Machine-learning estimates, not calculations

With ML-predicted r2SCAN, we obtain for diffusing Co interstitials, q = +1 in 4H-SiC a hopping barrier for long-range diffusion of 2.21 eV.
With ML-r2SCAN, we obtain for vacancy-mediated Sn_Mg (V_Mg partner) [-2] in MgO (rock-salt) a migration barrier of 2.43 eV.
With estimated r2SCAN, we obtain for the Sb interstitial carrying total charge +5 in LaAlO3 [R-3c] (rhombohedral) a diffusion barrier of 3.08 eV.